At the ML-r²SCAN level, Ba2Nd3In3Si10Ge3 [I4/mmm] shows a spectral reflectance R(λ) at 550 nm of 54.1 %. According to ML-r²SCAN, Pt3 Y1 Zn2 [P6/mmm] has a spectral reflectance R(λ) at 550 nm of 59.2 %. According to ML-r²SCAN, Sc2In3Pt [P63/mmc] has a spectral reflectance R(λ) at 550 nm of 52.1 %. According to ML-r²SCAN, Au3 Hf6 N5 Re1 [C2/c] has a spectral reflectance R(λ) at 550 nm of 48.6 %. According to ML-r²SCAN, Au3 In1 Y1 [Pmmn] has a spectral reflectance R(λ) at 550 nm of 63.6 %. At the ML-r²SCAN level, TiTa2Re3 [C2/m] shows a spectral reflectance R(λ) at 550 nm of 54.3 %. According to ML-r²SCAN, V3Mn3Si2 [R32] has a spectral reflectance R(λ) at 550 nm of 57.8 %. According to ML-r²SCAN, In3 Ni5 Pd1 Rh3 Ti2 [Pmma] has a spectral reflectance R(λ) at 550 nm of 59.3 %. According to ML-r²SCAN, Au1 Bi1 Co1 Pt1 [Pm] has a spectral reflectance R(λ) at 550 nm of 59.3 %. At the ML-r²SCAN level, In1 Ir1 Nb2 [Pmmm] shows a spectral reflectance R(λ) at 550 nm of 53.3 %. According to ML-r²SCAN, CaZr4Al2 [Cmmm] has a spectral reflectance R(λ) at 550 nm of 53.9 %. At the ML-r²SCAN level, NbRhIrZn [F-43m] shows a spectral reflectance R(λ) at 550 nm of 50.2 %.